- Ti3CoPt (space group P21/m): ML-r²SCAN ħω_p 2.09 eV
- Mg5CuAl4 (space group P4/mmm): ML-r²SCAN ħω_p 8.26 eV
- Pd5In2 (space group Ibam): ML-r²SCAN ħω_p 4.83 eV
- La7AlIn16Rh8 (space group P4/nmm): ML-r2SCAN+rVV10 ħω_p 2.72 eV
- Nb2Cr4C3 (space group P21/m): ML-r²SCAN ħω_p 1.98 eV
- Y2Ga3Si (space group P-6m2): ML-r²SCAN ħω_p 4.24 eV
- BaAu2SbBi (space group P21/m): ML-r2SCAN+rVV10 ħω_p 3.75 eV
- ordered HfGe0.5Sn0.5 (space group I-4m2): ML-r²SCAN ħω_p 3.55 eV
- Ca3Mn9B2As (space group P-3m1): ML-r²SCAN ħω_p 1.52 eV
- Pt2ZnGe4 (space group R-3m): ML-r²SCAN ħω_p 5.58 eV
- FePd7Cu4 (space group P-3m1): ML-r²SCAN ħω_p 5.28 eV
- LaMg2Fe18Ge12 (space group I4/mcm): ML-r²SCAN ħω_p 1.91 eV
- Gd2Zr4Ga6Ni3Pd (space group Pmmm): ML-r²SCAN ħω_p 2.67 eV
- YSc24Zn6Pd7O2 (space group P4/mmm): ML-r²SCAN ħω_p 1.83 eV
- HfCr2 (space group Cmcm): ML-r²SCAN ħω_p 2.32 eV
- Hf2Cr5ZnLi2 (space group P4/mbm): ML-r²SCAN ħω_p 2.17 eV
- ZrMnAl4 (space group Cmcm): ML-r2SCAN, from the Fermi surface average unscreened plasma frequency 2.98 eV
- CdMgSb (space group P-6m2): ML-r2SCAN+rVV10 ħω_p 4.65 eV
- TaVP4 (space group C2/m): ML-r²SCAN ħω_p 2.32 eV
- Re3Co (space group P63/mmc): ML-r²SCAN ħω_p 4.65 eV
- ScZrNi2Al4 (space group Amm2): ML-r²SCAN ħω_p 3.22 eV
- La12Al12PtAu3 (space group Pmn21): ML-r²SCAN ħω_p 1.66 eV
- Mg3Ag4Zn2 (space group C2/m): ML-r²SCAN ħω_p 7.42 eV
- Cu6Pt12RhAu (space group Cmmm): ML-r²SCAN ħω_p 4.58 eV